Properties predicted by machine learning for real and hypothetical materials (not simulated directly)

When the AgPb2O4 (101) surface [I4/mmm, #139] is calculated with ML-r²SCAN, the workfunction is 5.05 eV.
We ran ML-r²SCAN on the Rh3Ni (111) surface [Pm-3m, #221] and found that its workfunction is 5.01 eV.
When the CoYC2 (100) surface [Amm2, #38] is calculated with ML-r²SCAN, the workfunction is 2.13 eV.
When the Au3P (100) surface [Pmmn, #59] is calculated with ML-r²SCAN, the workfunction is 5.09 eV.